Read every value below as a machine-learned estimate of what the stated method would give, not as a calculation or measurement. Some random noise has been added.

In surrogate r2SCAN+rVV10, the relaxed interfacial work of separation associated with La(111) on anti-rutile-type Ti2N(101) with F at an areal density of 8.8 nm^-2 trapped beneath the film (remark: this method has passed no lab check, and failed one on pairs that react) is about 1.6 J/m2.
Surrogate r2SCAN puts the segregation energy (dopant energy at the best interface site minus that inside the semiconductor) for the Ga_Si substitutional defect at an interface site in the amorphous Nb0.9Ti0.1O2.45/SiGe(001) stack (remark: an idealized interface; a learned potential made the glass) at about -0.6 eV.
The surrogate r2SCAN result for the work of separation (relaxed separated slabs minus the joined interface, per unit area, with the impurity on its preferred side) of a film of Ag(111) on ZrO2(001) (tetragonal zirconia structure) with Cr at an areal density of 12.4 nm^-2 at the interface (remark: not checked against measurements) is 1.7 J/m2.
For a system consisting of SiO2 (P3221) containing Sb at a site normally held by O and Ge substituting for Si as nearest neighbours, the surrogate HSE06 pair binding energy (neutral charge states, negative if unbound) is 0.36 eV.
The table lists the surrogate HSE06 pair binding strength (energy by which the neutral pair lies below its separate neutral constituents) for the Si monovacancy and substitutional Co on the Si site on neighbouring sites in SiGe, ordered as zinc blende (the real alloy is random) as 0.7 eV.
Surrogate HSE06 | one La atom in place of a host Ge atom next to the F interstitial in Ge | pair binding energy (neutral charge states, negative if unbound) | 1.6 eV
For the relaxed work of adhesion of an overlayer of Ag(111) on Mo-ended A15-type Mo3Si(001) with 4.2 N atoms per square nanometre at the buried interface (remark: not checked against measurements), surrogate r2SCAN yields about 1.3 J/m2.
The pair binding strength (energy by which the neutral pair lies below its separate neutral constituents) that surrogate HSE06 assigns to SiGe, ordered as zinc blende (the real alloy is random) containing the Hf-on-Ge substitution and an extra Zn atom between lattice sites as nearest neighbours is about 1.25 eV.
We consider an extra F atom between lattice sites placed at the ZrSi-on-Ge(110) interface (remark: an idealized interface), for which the surrogate r2SCAN best-site segregation energy is -1.2 eV.
As for one Fe atom adsorbed on the sheet in the first coordination shell of an added B atom on top of the layer in monolayer MoTe2, the pair binding energy (neutral charge states, negative if unbound) with surrogate HSE06 comes out at -0.12 eV.
For Ru at a site normally held by La immediately neighbouring one Mo atom in an interstitial position in LaAlO3 (R-3c), the surrogate HSE06 neutral-pair binding energy (positive when the pair is more stable than its separate neutral parts) is 5.59 eV.
Turning to N-ended ε-Fe2N-type Ta2N(11-21) covered first with Cl at an areal density of 3.9 nm^-2 and then with Ca(111) (remark: not checked against measurements), the surrogate r2SCAN work of adhesion (energy per area to part the interface into relaxed surfaces, leaving the impurity where the energy is lower) amounts to about 1.17 J/m2.
